These calculated values have been blurred a little, so none is exact

approximate HSE06 gives the Sc_Zr-Si_Zr complex in monoclinic ZrO2 (remark: some electrons of Sc_Zr–Si_Zr(-2) may be the host's own; some electrons of Sc_Zr–Si_Zr(-3) may be the host's own) a -2/-3 transition level relative to the CBM (downward) of -0.09 eV.
approximate HSE06 predicts that the nearest-neighbour pair of Ta on the Hf sublattice and Si substituting for Hf in monoclinic HfO2 (P21/c) has a neutral complex dissociation energy of -0.14 eV.
approximate HSE06 predicts that the Be_Si-Ga_Si complex in 4H-SiC has an association energy for Be_Si(-2) + Ga_Si(-1) → Be_Si–Ga_Si(-3) of -0.8 eV.
approximate HSE06 gives Sc substituting for Ga paired with a vacant N site in wurtzite GaN a transition level above valence band (+3/+2) of -0.83 eV.
approximate HSE06 predicts that Ti at a site normally held by Hf and substitutional F on the O site on neighbouring sites in hafnon, HfSiO4 (remark: the host may rearrange around F_O(-1)) has an energy gain upon F_O(-1) + Ti_Hf(-2) → F_O–Ti_Hf(-3) of -0.98 eV.
approximate HSE06 predicts that the C_O-F_O complex in alpha-Al2O3 (R-3c) has a charge-conserving binding energy for C_O(-1) + F_O(+1) → C_O–F_O(0) of 0.54 eV.
approximate HSE06 gives a Pd atom occupying a Si site next to interstitial H in diamond cubic Si a binding energy (positive if they attract) (between neutral defects) of 2.05 eV.
approximate HSE06 predicts that substitutional O on the C sublattice beside As at a C site in C (Fd-3m) (remark: As_C–O_C(0) has rearranged away from the named sites) has a binding energy evaluated at mid-gap of 2.55 eV.